# Neural-network predictions for known or invented materials (not calculations)

- ScMoN3 [R3c, rhombohedral], at a temperature of 300 K: ML-r²SCAN percentage contribution of tunneling to thermal conductivity 5
- Sr5N2Se2 [C2/m, monoclinic], at a temperature of 300 K: ML-r2SCAN+rVV10 percentage contribution of tunneling to thermal conductivity 14
- La4MgPb3O13 [P63], at 300 K: ML-r²SCAN percentage contribution of tunneling to thermal conductivity 24
- AgCuIn2S4 [Pc, monoclinic], at a temperature of 300 K: ML-r²SCAN percentage contribution of tunneling to thermal conductivity 6
- Sr2MoO5 [Pna21, orthorhombic], at a temperature of 300 K: ML-r²SCAN percentage contribution of tunneling to thermal conductivity 25
- YMoN3 [Ama2, orthorhombic], at a temperature of 300 K: ML-r²SCAN percentage contribution of tunneling to thermal conductivity 6
- trirutile-type nickel(II) antimonate, at a temperature of 300 K: ML-r2SCAN+U percentage contribution of tunneling to thermal conductivity 1
- GdLuAcO3N [Pnma, orthorhombic], at a temperature of 300 K: ML-r²SCAN percentage contribution of tunneling to thermal conductivity 11
- Fe4Ni3O8 [I4/mmm, tetragonal], at a temperature of 300 K: ML-r2SCAN+U percentage contribution of tunneling to thermal conductivity 4
- C6H8N4O6S2 [C2/c, monoclinic], at a temperature of 300 K: ML-r²SCAN percentage contribution of tunneling to thermal conductivity 22
- Mg5TeSe3S [Cmmm, orthorhombic], at a temperature of 300 K: ML-r2SCAN+rVV10 percentage contribution of tunneling to thermal conductivity 10
- La2InTaO7 [Imma, orthorhombic], at a temperature of 300 K: ML-r²SCAN percentage contribution of tunneling to thermal conductivity 21
- MgBe2P2 [P-4m2, tetragonal], at a temperature of 300 K: ML-r²SCAN percentage contribution of tunneling to thermal conductivity 2
- SrLuRhS6 [P312], at 300 K: ML-r²SCAN percentage contribution of tunneling to thermal conductivity 5
- IrSi3Sb2 [P1, triclinic], at a temperature of 300 K: ML-r²SCAN percentage contribution of tunneling to thermal conductivity 0
- KAg3O2 [Ibam, orthorhombic], at a temperature of 300 K: ML-r²SCAN percentage contribution of tunneling to thermal conductivity 17